# Approximate values from a learned model

* TaNb3V2Se3S9 (space group P21/m, no. 11): ML-r2SCAN+rVV10 bulk modulus K 44 GPa